Q: What does ML-RPBE give for Cr<sub>2</sub>Nb<sub>2</sub>C<sub>3</sub>(31-1) (No. 12)?
A: The nitrogen adsorption energy calculated with the RPBE functional is -0.69 eV.